# Neural-network predictions for possibly hypothetical materials (not calculations)

1. Ca4Ce3PuN8 (R-3m): ML-r2SCANh electronic permittivity 7.72
2. monoclinic KMo2O14V3 (Cm, no. 8): ML-HSE06 electronic permittivity 4.27